At the ML-r2SCAN level, RhMgLa3 [C2/m, no. 12] shows an absorption of a small sphere in water (400 to 700 nm) of 21 μm²/μm³.